Estimates for ideal, clean interfaces

Within ML-r²SCAN+rVV10, a Pd₃Sn (110)/Bi₂O₂Te (103) stack (remark: this method failed a lab check: work of separation) is found to have a work of separation of 1.74 J/m².

a TiAl (110)/FeSi₂ (110) stack was studied in ML-r²SCAN+rVV10 (remark: this method failed a lab check: work of separation), where its work of separation equals 3.25 J/m².

a TaAs (101)/Hf₂Ge (101) stack was studied in ML-r²SCAN+rVV10, where its work of separation equals 2.87 J/m².

Within ML-r²SCAN+rVV10, Cmcm TiSi2(021) on F-43m ZrCoBi(110) (remark: this method failed a lab check: work of separation) is found to have a work of separation of 2.35 J/m².

P-3m1 CaI2(0001) on P-62m CaP(10-10) was studied in ML-r²SCAN+rVV10, where its work of separation equals 0.33 J/m².

the Cu (001)/HfGeO₄ (001) interface was studied in ML-r²SCAN+rVV10 (remark: this method failed a lab check: a work of adhesion's change between two substrates), where its work of separation equals 1.05 J/m².

Within ML-r²SCAN+rVV10, Pm-3m NbRh3(110) on P-62m TaN(10-10) is found to have a work of separation of 4.88 J/m².

a DyH₂ (110)/Ti (101̄1) stack was studied in ML-r²SCAN+rVV10, where its work of separation equals 2.36 J/m².

a PdAs₂ (111)/TiB₂ (101̄1) stack was studied in ML-r²SCAN+rVV10, where its work of separation equals 2.49 J/m².

Within ML-r²SCAN+rVV10, a TiO (001)/Ag₂F (011̄1) stack is found to have a work of separation of 2.97 J/m².

an AuSn (101̄1)/SrNb₄O₆ (001) stack was studied in ML-r²SCAN+rVV10, where its work of separation equals 1.21 J/m².

a TcP₃ (100)/ferroelectric orthorhombic HfO₂ (100) stack was studied in ML-r²SCAN+rVV10, where its work of separation equals 0.81 J/m².